These calculated values have been blurred a little, so none is exact.

With exchange and correlation described by approximate PBE0, the binding energy of the complex for Ba_Hf (q = -2) + C_O (q = -2) -> (Ba_Hf-C_O) (q = -4) (positive means attraction) for the carbon–barium complex (C_O–Ba_Hf) in monoclinic HfO₂ is about -1.38 eV.
Turning to CdS/CdS₁₋ₓSeₓ (x = 0.3125) on InP(110), the approximate HSE06 + SOC conduction band offset Ec(CdS₀.₆₈₇₅Se₀.₃₁₂₅) − Ec(CdS) amounts to -0.04 eV.
Note that the approximate HSE06 hybrid DFT binding energy of the complex for neutral pair from neutral constituents (positive means attraction) for the iron–carbon complex (Feᵢ–C_Si) in c-Si is -0.4 eV.
Within approximate HSE06 hybrid DFT, the binding energy of the complex for As_Si (q = 0) + S_O (q = 0) -> (As_Si-S_O) (q = 0) (positive means attraction) for As on Si's site next to S on O's site in alpha-quartz SiO2 (P3221) comes to about 1.11 eV.
For a substitutional selenium atom (Se_Si) in c-Si, the (2+/1+) level relative to the valence band maximum expected from approximate HSE06 hybrid DFT is 0.5 eV.
Question: For Li in an interfacial interstitial site of the GaP/Si(001) heterostructure (1.69×10¹⁴ cm⁻²), what is the E(interstitial in GaP bulk) − E(main interface site) in approximate r2SCAN meta-GGA? Answer: about 0.33 eV.
Method: approximate r²SCAN+rVV10 with HSE06 band edges; property: conduction band offset Ec(Ca₃Ti₂O₇) − Ec(AlGaN₂); structure: Cmc21 Ca3Ti2O7(110) on Pmc21 AlGaN2(100) [wurtzite (11-20)]; value: -1.63 eV.
Question: For Caᵢ diffusion in zincblende ZnTe (charge state +2), what is the migration barrier in all three dimensions in approximate r2SCAN meta-GGA? Answer: about 1.5 eV.
Question: For substitutional Tl on Ge or Si sites at the Ge/Si₀.₂₅Ge₀.₇₅(001) interface (1.59×10¹⁴ cm⁻²) (remark: the alloy is an ordered stand-in), what is the E(Ge site, 1st atomic layer of Si₀.₂₅Ge₀.₇₅) − E(main interface site) in approximate r2SCAN meta-GGA? Answer: about 0.08 eV.
